Surrogate-model predictions

crystal, method, remark, result
CoPt(101) with a Pd7Se2(100) overlayer, ML-r²SCAN+rVV10, -, work of interfacial separation 2.7 J m⁻²
Cmcm ZrSi2(001) on Pm-3m LuPd(100), ML-r²SCAN+rVV10, -, work of interfacial separation 3 J m⁻²
Im-3m Cr(110) on Fm-3m TiC(100), ML-r²SCAN+rVV10, -, work of interfacial separation 3.6 J m⁻²
K2Te(110) with a LiI(110) overlayer, ML-r²SCAN+rVV10, -, work of interfacial separation 0.5 J m⁻²
MoB2(10-14) with a Gd2BiO2(001) overlayer, ML-r²SCAN+rVV10, -, work of interfacial separation 2.6 J m⁻²
Mg(0001) with a hexagonal YSi2(10-11) overlayer, ML-r²SCAN+rVV10, -, work of interfacial separation 1.4 J m⁻²
Ga(010) on SiO2(100) (rutile structure), ML-r²SCAN+rVV10, this method failed a lab check: a work of adhesion's change between two substrates, work of separation (WoS) 0.2 J m⁻²
CuZn(110)/PbWO4(101) interface, ML-r²SCAN+rVV10, this method failed a lab check: a work of adhesion's change between two substrates, work of separation (WoS) 0.5 J m⁻²
P-3m1 MgI2(0001) on R-3m KNdS2(0001), ML-r²SCAN+rVV10, -, work of interfacial separation 0.2 J m⁻²
Na(110) with a Mo3Ga(110) overlayer, ML-r²SCAN+rVV10, -, work of interfacial separation 1.4 J m⁻²
P4/mmm FePt(001) on P-31m SrSb2O6(10-12), ML-r²SCAN+rVV10, this method failed a lab check: work of separation, work of interfacial separation 2.1 J m⁻²
SrAg5(11-21) with a ZrN(100) overlayer, ML-r²SCAN+rVV10, -, work of interfacial separation 1.5 J m⁻²
YbSi2(11-21) with an Er(10-10) overlayer, ML-r²SCAN+rVV10, -, work of interfacial separation 3 J m⁻²
AlInAs2(112) [zincblende (110)] with a Sr3SiO(001) overlayer, ML-r²SCAN+rVV10, -, work of interfacial separation 1.2 J m⁻²
R-3m LiPb(11-20) on Fm-3m Rh(111), ML-r²SCAN+rVV10, -, work of interfacial separation 2.6 J m⁻²
Cs2PbCl6(111) with a TiSi2(010) (Fddd) overlayer, ML-r²SCAN+rVV10, this method failed a lab check: work of separation, work of interfacial separation 1.4 J m⁻²